Predictions of a model fitted to DFT for known or invented materials:

ML-r2SCAN+rVV10 gives calcium yttrium selenide (CaY$_{2}$Se$_{4}$) (space group P2/m) a formation energy of -2.23 eV per atom.

ML-r2SCAN predicts that the La-Sc-Hf-Fe compound La$_{2}$ScHf$_{3}$Fe$_{4}$ (space group P-4m2) has a formation energy of 0.10 eV per atom.